Machine-learning estimates for materials that may not exist (not first-principles results).

Calculations on monolayer PdS2 on Y(0001) with ML-r²SCAN+rVV10 yield an unrelaxed separation energy per unit area of 6.06 J m-2.

With ML-r²SCAN+rVV10, we obtain for monolayer WSSe (S side down) on Sb(0001) an unrelaxed separation energy per unit area of 0.25 J m-2.

Calculations on the Ag(111)–monolayer WSSe (Se side down) interface with ML-r²SCAN+rVV10 yield an unrelaxed separation energy per unit area of 0.61 J m-2.

With ML-r²SCAN+rVV10, we obtain for the graphite–monolayer MoSSe (Se side down) interface an unrelaxed separation energy per unit area of 0.33 J m-2.

Calculations on the Bi(01$\bar{1}$2)–monolayer Sb$_{2}$Te$_{3}$ interface with ML-r²SCAN+rVV10 yield an unrelaxed separation energy per unit area of 0.36 J m-2.

With ML-r²SCAN+rVV10, we obtain for the NbS$_{2}$–monolayer MoS$_{2}$ interface an unrelaxed separation energy per unit area of 0.32 J m-2.

Calculations on the Fe(100)–monolayer SnO interface with ML-r²SCAN+rVV10 yield an unrelaxed separation energy per unit area of 1.75 J m-2.

With ML-r²SCAN+rVV10, we obtain for the Sb(0001)–monolayer MoSSe (S side down) interface an unrelaxed separation energy per unit area of 0.26 J m-2.

Calculations on the Cu(111)–monolayer ZrSe$_{2}$ interface with ML-r²SCAN+rVV10 yield an unrelaxed separation energy per unit area of 1.04 J m-2.

With ML-r²SCAN+rVV10, we obtain for the Ru(11$\bar{2}$0)–monolayer PdSe$_{2}$ interface an unrelaxed separation energy per unit area of 5.27 J m-2.

With ML-r²SCAN+rVV10, we obtain for the Ti(11$\bar{2}$0)–monolayer Sb$_{2}$Te$_{3}$ interface an unrelaxed separation energy per unit area of 5.21 J m-2.

With ML-r²SCAN+rVV10, we obtain for monolayer antimonene on Sc(0001) an unrelaxed separation energy per unit area of 3.53 J m-2.

Calculations on the PdTe$_{2}$–monolayer MoSSe (Se side down) interface with ML-r²SCAN+rVV10 yield an unrelaxed separation energy per unit area of 0.30 J m-2.

With ML-r²SCAN+rVV10, we obtain for monolayer MoSe2 on Cu(110) an unrelaxed separation energy per unit area of 1.01 J m-2.

With ML-r²SCAN+rVV10, we obtain for the Cu(110)–monolayer ZrSe$_{2}$ interface an unrelaxed separation energy per unit area of 1.13 J m-2.

With ML-r²SCAN+rVV10, we obtain for the Zn(0001)–monolayer Bi$_{2}$Se$_{3}$ interface an unrelaxed separation energy per unit area of 0.45 J m-2.

With ML-r²SCAN+rVV10, we obtain for monolayer BiOBr on Ta2Se an unrelaxed separation energy per unit area of 0.27 J m-2.

With ML-r²SCAN+rVV10, we obtain for the Ni(100)–monolayer WS$_{2}$ interface an unrelaxed separation energy per unit area of 1.52 J m-2.

With ML-r²SCAN+rVV10, we obtain for the In(001)–monolayer BiOBr interface an unrelaxed separation energy per unit area of 0.29 J m-2.

Calculations on the Al(110)–monolayer SnS$_{2}$ interface with ML-r²SCAN+rVV10 yield an unrelaxed separation energy per unit area of 7.56 J m-2.

With ML-r²SCAN+rVV10, we obtain for the graphite–monolayer phosphorene interface an unrelaxed separation energy per unit area of 0.34 J m-2.

Calculations on monolayer WSSe (S side down) on Tl(0001) with ML-r²SCAN+rVV10 yield an unrelaxed separation energy per unit area of 0.45 J m-2.

With ML-r²SCAN+rVV10, we obtain for the Au(100)–monolayer α-In$_{2}$Se$_{3}$ (tetrahedral In down) interface an unrelaxed separation energy per unit area of 0.57 J m-2.

With ML-r²SCAN+rVV10, we obtain for monolayer GeSe on TiSe2 an unrelaxed separation energy per unit area of 0.34 J m-2.

Calculations on the TiN(100)–monolayer ZrSe$_{2}$ interface with ML-r²SCAN+rVV10 yield an unrelaxed separation energy per unit area of 1.00 J m-2.

Calculations on the Co(0001)–monolayer GaTe interface with ML-r²SCAN+rVV10 yield an unrelaxed separation energy per unit area of 0.98 J m-2.

Calculations on the In(001)–monolayer SnS$_{2}$ interface with ML-r²SCAN+rVV10 yield an unrelaxed separation energy per unit area of 0.86 J m-2.

With ML-r²SCAN+rVV10, we obtain for the HfSiS–monolayer HfS$_{2}$ interface an unrelaxed separation energy per unit area of 0.26 J m-2.

With ML-r²SCAN+rVV10, we obtain for the Sb(01$\bar{1}$2)–monolayer SnSe interface an unrelaxed separation energy per unit area of 0.46 J m-2.

Calculations on the Os(0001)–monolayer BiOBr interface with ML-r²SCAN+rVV10 yield an unrelaxed separation energy per unit area of 0.50 J m-2.

With ML-r²SCAN+rVV10, we obtain for the Rh(100)–monolayer HfS$_{2}$ interface an unrelaxed separation energy per unit area of 2.02 J m-2.

With ML-r²SCAN+rVV10, we obtain for monolayer HfSe2 on Cu(110) an unrelaxed separation energy per unit area of 1.00 J m-2.